Estimated by a model fitted to DFT

estimated r²SCAN+rVV10 run on aluminum titanate (010) with a technetium (10-11) overlayer (remark: this method failed a lab check: work of separation) finished: work of separation W_sep = 1.49 J m⁻²
estimated r²SCAN+rVV10 run on SrNiF6 (10-10) with a 1T'-MoTe2 (001) overlayer (remark: this method failed a lab check: work of separation) finished: work of separation W_sep = 0.5 J m⁻²